Approximate values from a learned model for possibly hypothetical materials (not first-principles results).

Formula; Space group; Method; Valence-band spin splitting [meV]
Ge5H13Cl3O3; P2; ML-r2SCAN with spin–orbit coupling; 0.37